## amorphous Ba31.7La17.8O34.9N15.7
ML-r2SCAN+rVV10 results
remark: a learned potential made the glass
formation energy: -2.33 eV/atom